* AlSi3I3N4 in Pca2_1, neutral nitrogen vacancy, N-rich: ML-DFT (r2SCAN) formation energy 5.4 eV
* Lu2S3 in Pnma, neutral lutetium vacancy, Lu-rich: ML-r²SCAN+rVV10 formation energy 8.0 eV
* Ta3Si in Cmcm, neutral Ta vacancy, Ta-rich: ML-DFT (r2SCAN) formation energy 3.0 eV
* InYCa2N in P2_1/m, neutral nitrogen vacancy, N-rich: ML-DFT (r2SCAN) formation energy 3.4 eV
* Pt2Pd5La5 in C2/m, neutral lanthanum vacancy, La-rich: ML-DFT (r2SCAN) formation energy 3.0 eV
* MnCaGe2O7 in C2, neutral oxygen vacancy, O-rich: ML-r²SCAN+U formation energy 2.1 eV
* CuSrSeCl in P4/nmm, neutral selenium vacancy, Se-rich: ML-DFT (r2SCAN) formation energy 3.0 eV
* Ga9P8N in P1, neutral nitrogen vacancy, N-rich: ML-DFT (r2SCAN) formation energy 2.8 eV
* Si15B41 in P1, neutral boron vacancy, B-rich: ML-DFT (r2SCAN) formation energy 2.5 eV
* NiAu3Be4 in P4/mmm, neutral Ni vacancy, Ni-rich: ML-DFT (r2SCAN) formation energy 1.2 eV
* Tc2ZnO8 in P-3m1, neutral zinc vacancy, Zn-rich: ML-DFT (r2SCAN) formation energy 7.8 eV
* Sr3AgZn3 in C2/m, neutral Zn vacancy, Zn-rich: ML-DFT-PBEsol formation energy 0.5 eV
* AuSi2 in Fm-3m, neutral gold vacancy, Au-rich: ML-DFT (r2SCAN) formation energy 1.1 eV
* CaNi2P2 in I4/mmm, neutral Ni vacancy, Ni-rich: ML-DFT (r2SCAN) formation energy 0.9 eV
* Fe6O11 in P-1, neutral O vacancy, O-rich: ML-r²SCAN+U formation energy 1.0 eV
* WCa6Ta9Cu16O48 in C2, neutral oxygen vacancy, O-rich: ML-DFT (r2SCAN) formation energy 1.6 eV